Estimates for ideal, clean interfaces

Mo2B(101) on LaMg(100)
functional: ML-predicted r2SCAN+rVV10
work of separation (WoS): 2.89 J/m²

Fm-3m TbTe(100) on C2/m CuAl(11-2)
functional: ML-predicted r2SCAN+rVV10
work of separation (WoS): 1.29 J/m²

TiAl(110) on LaRu2(100)
functional: ML-predicted r2SCAN+rVV10
work of separation (WoS): 3.61 J/m²

Fm-3m HoS(100) on Pnma LaInO3(100)
functional: ML-predicted r2SCAN+rVV10
remark: this method failed a lab check: work of separation
work of separation (WoS): 1.69 J/m²